compound; space group; method; remark; result
Ca3La2Al15Ni3; Pnma, orthorhombic; ML-DFT (r2SCAN); -; shear modulus 58 GPa
double-layer Lu; -; ML-r2SCAN+rVV10; this method failed a lab check; work of separation 0.368 J/m²